Machine-learning estimates, not calculations

- TiSi2(010) [Cmcm]/cubic Li2Se(111) junction: ML-r2SCAN+rVV10 (remark: this method failed a lab check: work of separation) separation work 1.1 J/m2
- TaN(10-11) [P-62m]/perovskite KMgH3(110) junction: ML-r2SCAN+rVV10 (remark: this method failed a lab check: work of separation) separation work 1.7 J/m2